ML estimates for known or invented materials (not calculations):

Within ML-DFT (r2SCAN), non-crystalline B0.358N0.642:H (47 at.% H, ρ = 2.895 g/cm³) (remark: a learned potential made the glass) is found to have a low-frequency dielectric constant of 6.98.